Co3 W1 (space group #223)
functional: ML-r2SCAN, quasi-harmonic to first order
mean linear thermal expansion coefficient at 300 K from r2SCAN: 8.8 10⁻⁶/K

Bi2 Cd1 Ir11 Pt2 Sn12 (space group #164)
functional: ML-DFT (r2SCAN)
formation energy per atom: -0.24 eV atom⁻¹